# Surrogate-model predictions for real and hypothetical materials (not first-principles results)

ML-r2SCAN run on RbLiGa2H8 (R-3) finished: conduction-band effective mass along c = 0.76 m_0